| Compound | Symmetry | Theory | low-frequency dielectric constant |
|---|---|---|---|
| Al3 Cr1 O6 | Pc | ML-r2SCAN+U and HSE06 | 10 |